Estimates from a network trained on simulations for real and hypothetical materials (not first-principles results):

Task: estimate the ML-r2SCAN+rVV10 with HSE06 band edges result for Ta(110) on CaTiO3(001) (orthorhombic perovskite structure).
Answer: E_c − E_F at the interface 0.0 eV

Q: What does ML-r2SCAN+rVV10 with HSE06 band edges give for a Fe(110)/Li-terminated LiAlO2(101) stack?
A: The E_c − E_F at the interface is 2.2 eV.

Q: What does ML-r2SCAN+rVV10 with HSE06 band edges give for a Cr(110)/BaWO4(001) stack?
A: The E_c − E_F at the interface is 1.5 eV.

Q: What does ML-r2SCAN+rVV10 with HSE06 band edges give for a Cu(001)/SrO(001) stack?
A: The E_c − E_F at the interface is 2.2 eV.

Q: What does ML-r2SCAN+rVV10 with HSE06 band edges give for an Ag(111)/α-cristobalite-type SiO2(001) stack?
A: The E_c − E_F at the interface is 3.5 eV.

Task: estimate the ML-r2SCAN+rVV10 with HSE06 band edges result for AgMg(110) on Nb2O5(111) (B-type pentoxide structure).
Answer: E_c − E_F at the interface 0.4 eV

Task: estimate the ML-r2SCAN+rVV10 with HSE06 band edges result for a Sr(111)/CuAlO2(01−12) stack.
Answer: E_c − E_F at the interface 1.0 eV

Q: What does ML-r2SCAN+rVV10 with HSE06 band edges give for TiN(001) on CaO(110) (rock salt structure)?
A: The E_c − E_F at the interface is 1.4 eV.